Estimates, from a fitted model

Columns: ML-estimated fundamental gap [eV]; ML-estimated energy of formation [eV/atom]; ML-estimated dielectric constant ε_∞; ML-estimated Young modulus [GPa]; ML-estimated thermal conductivity [W/(m K)]
ScBr3 | 3.95, -1.99, 3.78, 25.9, 1.7
P4/ncc Tl4PbS3 | 0.83, -0.38, 11.4, 31.0, 0.57
Cs2Sn0.98Ga0.02I5.99 | 1.24, -1.06, 4.61, 12.8, 0.43
Be1.8Zn0.2SiO4 | 7.92, -3.08, 2.67, 239, 12
MgSc2S3.98Se0.02 | 2.96, -2.03, 5.5, 74, 4.3
Ge0.98Pb0.02O | 2.21, -1.38, 5.9, 67, 3.3
CsTl0.84Cl2.85Br0.15 | 2.42, -1.51, 3.51, 17.9, 0.40
CsS4Y2 | 2.57, -2.17, 4.93, 64, 1.6